Estimates, from a fitted model

# ML-estimated volume per atom [Å³]; ML-estimated formation energy [eV/atom]
Rb2Np3Co3Si2B6 15.60 -0.42
MoUTeSe7 26.2 -0.62
AgUKSe3 27.3 -1.2
ThGePd2 19.16 -0.9
Pa3H10PdBr2O2 13.12 -1.1
LiUO11N5F 13.38 -1.0
UReTe3 27.3 -0.56
CsThPO 26.6 -2.2